## CaAl2SnS6 [#15]
ML-r2SCAN + SOC results
conduction-band spin splitting: 0.0 meV

## Zr5Ni2Ge [#139]
ML-DFT (r2SCAN) results
magnetic moment per atom: 0.001 Bohr magnetons per atom

## ZnSe2S4O2F2 [Pm]
ML-r2SCAN+rVV10 results
vibrational contribution to the free energy at 1000 K: -326 meV per atom

## fcc Au (110)/orthorhombic BaZnF4 (110)
ML-r2SCAN+rVV10 results
minimum distance across the interface d_min: 2.39 Å

## P4/nmm NaMgAs(001) on I-42d CuGaS2(110)
ML-r2SCAN+rVV10 with HSE06 band edges results
CBO (film relative to the substrate): 0.69 eV

## Ca2SbSe [#166]
ML-r2SCAN+rVV10 results
mean atomic volume: 28.8 Å³/atom

## cubic Ta3Al2C (100)/trigonal SiO2 (01-11)
ML-r2SCAN+rVV10 results
minimum distance across the interface d_min: 1.83 Å

## Sc2Cu17 [#166]
ML-DFT (r2SCAN) results
E_coh: 3.97 eV per atom

## BaBiF5 [#15]
ML-hybrid DFT (HSE06) results
optical birefringence: 0.042

## ZrPd6Rh5 [#65]
ML-DFT (r2SCAN) results
interband part of Im ε(ω) at a photon energy of 1 eV: 64

## Li2UO2Se2 [#12]
ML-r2SCAN shifted to the HSE06 gap + SOC results
η_max of an ideal 0.5 μm thick solar cell (direct transitions only): 26.9 %

## YIn3O4 [#82]
ML-r2SCAN+rVV10 results
E_form (SOC): -2.09 eV per atom

## Zn2InTaO6 [#14]
ML-DFT (r2SCAN) results
vibrational contribution to the free energy at 298 K: 30 meV per atom

## Zr3Ba3Al2 [P63/mcm]
ML-DFT (r2SCAN) results
hyperbolic spectral bandwidth Δ(ħω): 0.000 eV

## HoHgSn [#216]
ML-DFT (r2SCAN) results
centroid of the phonon DOS: 86 cm-1

## Mg3Zn10Ga2 [#204]
ML-DFT (r2SCAN) results
R_min at the reflectivity dip: 76.0 %